Task: estimate the ML-rev-vdW-DF2 result for Ge3P2S6 (No. 186).
Answer: E_form -0.20 eV atom⁻¹

Task: estimate the ML-GGA-PBEsol result for Hf5YN6 (No. 12).
Answer: E_form -1.91 eV atom⁻¹

Q: What does ML-r²SCAN give for Hg2Zn2Cu (No. 65)?
A: The E_form is 0.09 eV atom⁻¹.

Task: estimate the ML-r²SCAN result for SrScNi8B2 (P6/mmm).
Answer: E_form -0.32 eV atom⁻¹

Task: estimate the ML-r²SCAN+U+rVV10 result for W2MnO7 (No. 5).
Answer: E_form -2.16 eV atom⁻¹

Q: What does ML-r²SCAN give for Ga2BaLi4P4 (No. 71)?
A: The E_form is -0.81 eV atom⁻¹.

Q: What does ML-r²SCAN give for In5Ru8Hf5 (No. 65)?
A: The E_form is -0.54 eV atom⁻¹.

Q: What does ML-r²SCAN give for Pd7GaAl5Ca9 (No. 10)?
A: The E_form is -0.67 eV atom⁻¹.

Q: What does ML-r²SCAN give for Mg16Ir7Co (No. 1)?
A: The E_form is -0.32 eV atom⁻¹.

Task: estimate the ML-r²SCAN+rVV10 result for BiLaO2 (No. 147).
Answer: E_form -2.59 eV atom⁻¹

Q: What does ML-r²SCAN give for AgHf (No. 198)?
A: The E_form is 0.02 eV atom⁻¹.

Q: What does ML-r²SCAN+rVV10 give for C4H5N3S (P63mc)?
A: The E_form is -0.02 eV atom⁻¹.